Calculated results with some random noise added

sapphire (Al2O3), vacancy–magnesium complex (V_Al–Mg_Al) by approximate HSE06 (remark: Mg_Al–v_Al(+2) can rearrange into a lower defect; the host may rearrange around Mg_Al–v_Al(+2); Mg_Al–v_Al can rearrange into a lower defect; v_Al(+3) can rearrange into a lower defect; the host may rearrange around v_Al(+3); v_Al can rearrange into a lower defect) -> association energy for Fermi level at the valence band maximum (> 0 is attractive) 0.52 eV
monoclinic ZnGaInO4 [P2/m, monoclinic], vacancy–tin complex (V_Zn–Sn_In), alloy with ordered site occupancy by approximate HSE06 (remark: the host may rearrange around Sn_In–v_Zn(+1); Sn_In–v_Zn can rearrange into a lower defect; the host may rearrange around v_Zn(0)) -> association energy for (Sn_In-V_Zn)[+] formed from Sn_In[+] + V_Zn[0] (> 0 is attractive) -0.1 eV
wurtzite GaN [P63mc], Al on Ga's site next to Be on Ga's site by approximate HSE06 -> association energy for (Al_Ga-Be_Ga)[-] formed from Al_Ga[0] + Be_Ga[-] (> 0 is attractive) -0.07 eV
anatase TiO2 [I4_1/amd, tetragonal], Ge_i diffusion, +4 charge state by approximate HSE06 -> energy barrier for three-dimensional migration 1.14 eV
zinc-blende BAs [F-43m, cubic], diffusion of the P_As-V_As complex, -1 charge state, unpaired electrons: 2 by approximate r²SCAN (remark: In r2SCAN the search met a form with two or more host atoms on other elements' sites, 4.1 eV under the path's top) -> energy barrier for three-dimensional migration 6.45 eV
α-quartz GeO2, vacancy–phosphorus complex (V_O–P_Ge) by approximate HSE06 (remark: P_Ge–v_O(+3) has rearranged away from the named sites; P_Ge–v_O(+3) may not be converged) -> association energy for (P_Ge-V_O)[3+] formed from P_Ge[+] + V_O[2+] (> 0 is attractive) -0.87 eV
cubic diamond (C), germanium–aluminum complex (Ge_C–Al_C) by approximate HSE06 -> association energy for (Al_C-Ge_C)[+] formed from Al_C[+] + Ge_C[0] (> 0 is attractive) 1.65 eV
bixbyite In2O3, hafnium–hafnium complex (Hf_In–Hf_In) by approximate HSE06 -> association energy for (Hf_In-Hf_In)[2+] formed from Hf_In[+] + Hf_In[+] (> 0 is attractive) -0.22 eV
AlN, zirconium–oxygen complex (Zr_Al–O_N) by approximate HSE06 -> double donor level (2+/+) above Ev 4.01 eV
HfZrO4 [Pc], W on Hf's site next to Y on Hf's site, an ordered alloy by approximate HSE06 -> association energy for neutral pair from neutral constituents (> 0 is attractive) 3.07 eV
monoclinic HfO2 [P21/c], Lu on Hf's site next to Ti on Hf's site by approximate HSE06 -> association energy for (Lu_Hf-Ti_Hf)[2+] formed from Lu_Hf[+] + Ti_Hf[+] (> 0 is attractive) -0.29 eV
GaAs, vacancy–magnesium complex (V_Ga–Mg_Ga) by approximate HSE06 (remark: Mg_Ga–v_Ga can rearrange into a lower defect) -> triple acceptor level (2-/3-) above Ev 1.42 eV